Neural-network predictions for materials that may not exist.

CaSc$_{2}$Se$_{4}$ (calcium scandium selenide) [Pnma, orthorhombic], calcium self-interstitial ($\mathrm{Ca_{i}}$) by ML-HSE (remark: further charges may be stable) → transition level above valence band (+1/0) 1.78 eV
Sc5Al4Ge2Pd3C6 [Immm] by ML-r2SCAN, quasi-harmonic to first order → mean linear thermal expansion at 300 K by r2SCAN 8.9 10⁻⁶/K